Machine-learning estimates, not calculations

Q: What does ML-estimated r2SCAN+rVV10 give for C2/c Ta2O5(100) on I-42m Cu2CdSnTe4(101)?
A: The work of separation is 0.45 J/m2.

Q: What does ML-estimated r2SCAN+rVV10 give for Fd-3m LuIr2(110) on Pnma SnSe(100) (remark: this method failed a lab check: work of separation)?
A: The work of separation is 2.32 J/m2.